Properties predicted by machine learning for known or invented materials

When ML MoS$_2$ on a Bi(01$\bar{1}$2) electrode is calculated with ML-r2SCAN+rVV10 with HSE06 band edges (remark: this method failed a lab check), the Schottky barrier height for electrons is 0.3 eV.

We ran ML-r2SCAN+rVV10 with HSE06 band edges on monolayer SnSe2 on TiN(110) (remark: this method failed a lab check) and found that its Schottky barrier height for electrons is 0.1 eV.

When ML antimonene on a Pt$_3$Sn(111) electrode is calculated with ML-r2SCAN+rVV10 with HSE06 band edges (remark: this method failed a lab check), the Schottky barrier height for electrons is 0.8 eV.

When ML BiOBr on a Sb(0001) electrode is calculated with ML-r2SCAN+rVV10 with HSE06 band edges (remark: this method failed a lab check), the Schottky barrier height for electrons is -0.2 eV.